Approximate values from a learned model for known or invented materials (not first-principles results)

BaSe₃ (#113), substitutional Cl on the Se site / ML-HSE06 (remark: further charges may be stable) / transition level above valence band (+1/0) 0.71 eV
In2BAs3 (Cmc21), As vacancy / ML-r2SCAN with HSE06 band edges (remark: further charges may be stable) / transition level above valence band (+1/0) 0.53 eV
ordered Hg₀.₂₅Mg₀.₇₅Te (#215), Te antisite on the Hg site / ML-r2SCAN+rVV10 with HSE06 band edges (remark: further charges may be stable) / transition level above valence band (+1/0) 0.65 eV
HgSc₂Te₄ (#62), interstitial Hg / ML-HSE06 (remark: further charges may be stable) / transition level above valence band (+1/0) 0.77 eV